* WGaCu4 (P6_322): ML-r2SCAN optical reflectivity R at 550 nm 53.2 %
* AgGeTeSe (Cm): ML-r²SCAN+rVV10 optical reflectivity R at 550 nm 31.6 %
* Pd2Rh3Cu4 (C2/m): ML-r2SCAN optical reflectivity R at 550 nm 69.3 %
* Ba5Ag5Zn2 (C2/m): ML-r2SCAN optical reflectivity R at 550 nm 58.1 %
* thorium (P6_3/mmc): ML-r2SCAN optical reflectivity R at 550 nm 76.3 %
* Nd3In6Br2N (Imm2): ML-r2SCAN optical reflectivity R at 550 nm 54.8 %
* Th3Mn4Ga2 (Cm): ML-r2SCAN optical reflectivity R at 550 nm 59.8 %
* SrIrSn2 (R-3m): ML-r2SCAN optical reflectivity R at 550 nm 41.4 %
* Hf2Mg2Al3Ga2Ag2 (I4mm): ML-r2SCAN optical reflectivity R at 550 nm 58.6 %
* Y2Pt3CuTe4 (P-4m2): ML-r2SCAN optical reflectivity R at 550 nm 43.4 %
* Sr2Sb3Pd3PtAu (Pbam): ML-r2SCAN optical reflectivity R at 550 nm 45.5 %
* Dy3Au2In4 (P3m1): ML-r2SCAN optical reflectivity R at 550 nm 56.1 %
* ScAu3Pd4 (P4/mmm): ML-r2SCAN optical reflectivity R at 550 nm 57.6 %
* Rh2PtZn9 (P4/mmm): ML-r2SCAN optical reflectivity R at 550 nm 54.5 %
* La2TaSi3AsPt3 (P-4m2): ML-r2SCAN optical reflectivity R at 550 nm 48.2 %
* LaNiIn9 (P6_3/mmc): ML-r2SCAN optical reflectivity R at 550 nm 72.9 %